Surrogate-model predictions

Formula; Method; Interface separation energy [J/m²]
face-centered cubic platinum (100)/body-centered cubic tantalum (110); ML-estimated r²SCAN+rVV10; 6.78